Estimates from a network trained on simulations for materials that may not exist:

CaCdH2BrCl (Pm)
functional: ML-DFT-HSE06
electronic part of the relative permittivity (εel): 3.55

ScCdO4 (scandium cadmium oxide) (P2/c), neutral v_{O} defect, in the oxygen-rich limit
functional: ML-DFT-r2SCAN
defect formation enthalpy ΔHf: -0.13 eV

P0.6Al0.4O2.1 on top of MoSe2 monolayer
functional: ML-r²SCAN with hybrid band edges
remark: a learned potential made the glass; this method failed a lab check
ΔEc (P0.6Al0.4O2.1 relative to MoSe2): 2.37 eV

cubic CoAl(110)/cubic PbS(110)
functional: ML-r²SCAN+rVV10
remark: this method failed a lab check
ideal work of separation: 1.54 J/m2

HSO3F (P212121)
functional: ML-r²SCAN+rVV10
estimated energy band gap: 7.07 eV

TiV2O4 (titanium vanadium oxide) (Fd-3m)
functional: ML-r²SCAN+U, with HSE06's ε∞
static relative permittivity: 10.8

β-Al0.5In0.25Ga1.25O3/β-(AlxGa1−x)2O3 (x = 0.25) heterojunction grown on β-Al0.5Ga1.5O3(010)
functional: an ML model of a dielectric-dependent hybrid with spin–orbit coupling
remark: this method failed a lab check
ΔEc (β-Al0.5Ga1.5O3 relative to β-Al0.5In0.25Ga1.25O3): 0.30 eV

KNa2BO3 (Pmmn)
functional: ML-DFT-r2SCAN
effective mass of a hole (m*h): 3.4 m0

Y(0001) on YF3(001) (β-YF3 structure)
functional: ML-r²SCAN+rVV10 with HSE06 band edges
n-type barrier height: 2.62 eV

Ca2ScO3 (Immm), (103) surface
functional: ML-r²SCAN+rVV10
WF: 3.02 eV

In0.125Al0.0625Ga0.8125As/InxAl1−xP (x = 0.875) heterojunction grown on GaAs(001)
functional: ML-HSE06 with spin–orbit coupling
remark: this method failed a lab check
ΔEc (In0.875Al0.125P relative to In0.125Al0.0625Ga0.8125As): 0.11 eV

film of orthorhombic K2PtS2(011) on orthorhombic Ba2ZnSb2(010)
functional: ML-r²SCAN+rVV10 with HSE06 band edges
ΔEv (K2PtS2 relative to Ba2ZnSb2): -1.46 eV

RuAl(110)/OsB2(110)
functional: ML-r²SCAN+rVV10
remark: this method failed a lab check
ideal work of separation: 4.29 J/m2

LaRuGa3 (I4mm), Ga migration by the vacancy mechanism, path: the easiest
functional: ML-r²SCAN on a learned potential's paths
migration energy barrier: 0.68 eV

Sr4CoSiNiO9 (R-3m), calculated at 300 K
functional: ML-r²SCAN+U
isotopically pure κph: 3.6 W/m·K

orthorhombic Sb2Se3(100)/orthorhombic Te2SO7(110)
functional: ML-r²SCAN+rVV10
remark: this method failed a lab check
ideal work of separation: 0.27 J/m2